Machine-learning estimates, not calculations

Compound; Functional; Remark; Interfacial work of separation [J/m²]
NdHg (110) (Pm-3m) on Mg2Ge (110) (Fm-3m); ML-r2SCAN+rVV10; this method failed a lab check: work of separation; 1.58